Predictions of a model fitted to DFT for materials that may not exist (not first-principles results):

When neutral V_{La} in La2Ru3Ga5 [Ibam] (La-rich) is calculated with ML-r2SCAN, the formation energy is 4.28 eV.
We ran ML-r²SCAN+rVV10 with HSE06 band edges on monolayer PbI2 on Hf(0001) (remark: this method failed a lab check) and found that its electron barrier is 1.18 eV.
We ran ML-r²SCAN+U on chromium(III) tantalate [I-4m2] and found that its hole mass is 2.78 m_e.
When Pb3(BO3)N [C2/c] (at 300 K) is calculated with ML-r2SCAN, the isotopically pure lattice thermal conductivity is 1.35 W/(m K).
When Ho3N2S [P63/mmc] is calculated with ML-r2SCAN, the resistivity at 300 K is 21.9 μΩ cm.
When Y_{i} in yttrium trichloride [P63/m] is calculated with ML-DD-RSH-CAM (remark: further charges may be stable), the transition level above valence band (0/-1) is 6.91 eV.
We ran ML-r²SCAN+rVV10 on CuPO4 [C2/m] and found that its hole mass is 2.87 m_e.
We ran ML-r²SCAN with HSE06's shift on glassy Ta0.36Hf0.29Y0.19Ti0.16O2.085 (remark: a learned potential made the glass; this method failed a lab check) and found that its predicted Tauc gap is 4.49 eV.
We ran ML-r2SCAN on Zn2ZrBi(10-10) surface [P-6m2] and found that its surface energy is 0.67 J/m2.
We ran ML-r²SCAN+U on Cr4OF11 [P2] (at 300 K) and found that its isotopically pure lattice thermal conductivity is 11.8 W/(m K).
We ran ML-r2SCAN on the interface between largely disordered LuMn and amorphous ZrO2, with 2 interfacial O atoms per nm² (remark: a learned potential made the glass) and found that its unrelaxed work of separation is 4.76 J/m².
When CsRbLi4As2 [Pmm2] is calculated with ML-r²SCAN and r²SCAN+rVV10, the electronic permittivity is 5.48.